Within ML-r2SCAN+rVV10 with HSE06 band edges, I-42d CuInS2(110) on P-43m Cu3TiS4(110) is found to have a valence offset (film less substrate) of 0.12 eV.
Within ML-r2SCAN+rVV10 with HSE06 band edges, the SiSe$_{2}$(110) (Ibam)/PbBrF(001) (P4/nmm) heterojunction is found to have a valence offset (film less substrate) of 1.26 eV.
the CdF$_{2}$(110) (Fm$\bar{3}$m)/CuGaS$_{2}$(103) (I$\bar{4}$2d) heterojunction was studied in ML-r2SCAN+rVV10 with HSE06 band edges, where its valence offset (film less substrate) equals -4.05 eV.
Within ML-r2SCAN+rVV10 with HSE06 band edges, the Si$_{2}$N$_{2}$O(110) (Cmc2$_{1}$)/InSb(110) (F$\bar{4}$3m) heterojunction is found to have a valence offset (film less substrate) of -2.30 eV.
Within ML-r2SCAN+rVV10 with HSE06 band edges, Fm-3m K2O(111) on Pnma MoO3(100) is found to have a valence offset (film less substrate) of 2.18 eV.
the CdSe(11$\bar{2}$0) (P6$_{3}$mc)/Ca$_{3}$BN$_{3}$(110) (P4/mmm) heterojunction, coincidence cell 2 was studied in ML-r2SCAN+rVV10 with HSE06 band edges, where its valence offset (film less substrate) equals -1.29 eV.
Pnma YF3(101) on P4/nmm SnO(001) was studied in ML-r2SCAN+rVV10 with HSE06 band edges, where its valence offset (film less substrate) equals -6.53 eV.
the TeO$_{2}$(101) (P4$_{1}$2$_{1}$2)/AlInN$_{2}$(010) (Pmc2$_{1}$) [wurtzite (10-10)] heterojunction was studied in ML-r2SCAN+rVV10 with HSE06 band edges, where its valence offset (film less substrate) equals -0.71 eV.